# Predictions of a model fitted to DFT

ML-r²SCAN gives Y$_{80}$N$_{20}$ glass (remark: a learned potential made the glass; the modulus is about 15% above a fully relaxed glass's) an E-modulus of 53 GPa.